Machine-learning estimates for possibly hypothetical materials (not calculations)

[ML-r2SCAN meta-GGA] NaNb3O8 (sodium triniobate) (space group Cmcm, No. 63): electronic permittivity = 4.01
[ML-HSE06 on a learned potential's paths] Hf3MnCrCu9TeO18 (space group P1), Cr migration by the vacancy mechanism, charge: 2, path: the easiest: migration barrier = 2.50 eV
[ML-HSE06 + spin-orbit coupling] GaP–GaAs heterointerface (substrate: Al0.9375Ga0.0625P0.75Sb0.25(110)) (remark: this method failed a lab check): electron barrier from the first layer into the second = -0.05 eV
[ML-r2SCAN meta-GGA] silver containing dissolved magnesium at 500 kelvin: free energy of segregation to grain boundaries = -0.14 eV